Estimated by a model fitted to DFT

Formula, Space group, Case, Functional, Remark, Result
4H-SiC, -, phosphorus–nitrogen defect pair (P_C–N_Si), estimated HSE06, shallow levels aren't counted, transition level ε(0/1+) measured from the VBM 1.72 eV
β-Ga2O3, -, sulfur–arsenic defect pair (S_O–As_O), estimated HSE06, shallow levels aren't counted, transition level ε(3+/5+) measured from the VBM 1.05 eV
rutile SnO2, -, "interstitial titanium diffusion, q=+2", surrogate r2SCAN, -, migration barrier 1.05 eV
HfO2, Pca21, nitrogen–nitrogen defect pair (N_i–N_O), ML-predicted HSE06, shallow levels aren't counted, transition level ε(2−/0) measured from the VBM 3.2 eV
monoclinic ZrO2, P21/c, niobium–lithium defect pair (Nb_Zr–Li_Zr), ML-predicted HSE06, -, pairing energy (positive = bound) for Li_Zr^1- + Nb_Zr^1+ → (Li_Zr-Nb_Zr)^0 0.41 eV
h-BN, -, antimony–boron defect pair (Sb_B–B_N), estimated HSE06, -, pairing energy (positive = bound) for B_N^0 + Sb_B^0 → (B_N-Sb_B)^0 3.94 eV
rutile TiO2, P42/mnm, O on Ti's site next to a vacancy of Ti, ML-estimated HSE06, -, pairing energy (positive = bound) for O_Ti^1- + V_Ti^4- → (O_Ti-V_Ti)^5- 0.26 eV
2H-WSe2, P63/mmc, indium–carbon defect pair (In_W–C_W), surrogate HSE06, -, pairing energy (positive = bound) for C_W^0 + In_W^2- → (C_W-In_W)^2- 0.63 eV
zinc-blende GaAs, F-43m, oxygen–tungsten defect pair (O_i–W_Ga), surrogate HSE06, -, pairing energy (positive = bound) for neutral pair from neutral constituents 0.29 eV
CuAu-I ordered In0.5Ga0.5As, P-4m2, "sodium–vacancy defect pair (Na_i–V_Ga), atomically ordered alloy", ML-predicted HSE06, shallow levels aren't counted, transition level ε(2−/1−) measured from the VBM 0.07 eV
Si3N4, P63/m, "Zn migration by the interstitial mechanism, β-phase, charge +1", estimated r2SCAN, -, migration barrier 0.12 eV
diamond cubic Si, Fd-3m, As on Si's site next to interstitial Na, ML-estimated HSE06, shallow levels aren't counted, transition level ε(0/2+) measured down from the CBM 0.27 eV
rhombohedral LaAlO3, -, hydrogen–yttrium defect pair (H_i–Y_Al), surrogate HSE06, -, pairing energy (positive = bound) for neutral pair from neutral constituents 0.19 eV
ZB InP, -, chlorine–tin defect pair (Cl_i–Sn_In), ML-estimated HSE06, -, pairing energy (positive = bound) for Sn_In^1+ + Cl_i^1- → (Sn_In-Cl_i)^0 0.48 eV
alpha-Al2O3, R-3c, manganese–silicon defect pair (Mn_i–Si_Al), ML-HSE06, shallow levels aren't counted, transition level ε(2+/3+) measured from the VBM 2.93 eV
InGaZnO4, P2/m, "vacancy–iron defect pair (V_In–Fe_In), atomically ordered alloy", surrogate HSE06, -, pairing energy (positive = bound) for Fe_In^0 + V_In^2- → (Fe_In-V_In)^2- 0.36 eV
HfZrO4, Pc, "Li on Hf's site next to a vacancy of O, an ordered alloy", ML-predicted HSE06, -, pairing energy (positive = bound) for Li_Hf^3- + V_O^2+ → (Li_Hf-V_O)^1- 2.21 eV
wurtzite AlN, -, chromium–silicon defect pair (Cr_i–Si_Al), ML-estimated HSE06, -, pairing energy (positive = bound) for EF at the VBM -1.67 eV
zinc-blende BAs, -, "titanium–vacancy pair moving on the boron sublattice, q=+1", estimated HSE06, -, migration barrier 3.98 eV
wurtzite GaN, P63mc, Mg on Ga's site next to a vacancy of Ga, ML-HSE06, -, pairing energy (positive = bound) for Mg_Ga^1- + V_Ga^0 → (Mg_Ga-V_Ga)^1- 0.03 eV
alpha-quartz SiO2, P3221, P on Si's site next to Sc on Si's site, ML-HSE06, -, pairing energy (positive = bound) for EF at midgap 1.51 eV
rutile GeO2, P42/mnm, copper–magnesium defect pair (Cu_i–Mg_Ge), surrogate HSE06, -, pairing energy (positive = bound) for EF at the VBM 1.05 eV
ceria (CeO2), Fm-3m, manganese–calcium defect pair (Mn_i–Ca_Ce), surrogate HSE06, shallow levels aren't counted, transition level ε(3+/4+) measured from the VBM 0.83 eV
periclase (MgO), -, phosphorus–copper defect pair (P_Mg–Cu_Mg), ML-estimated HSE06, shallow levels aren't counted, transition level ε(2−/0) measured from the VBM 5.5 eV